Surrogate-model predictions

According to ML-predicted HSE06, a complex of F on the O site and La at a Hf site in monoclinic HfO2 [P21/c] (remark: shallow levels aren't counted) has a +1/0 thermodynamic level (from VBM) of 0.51 eV.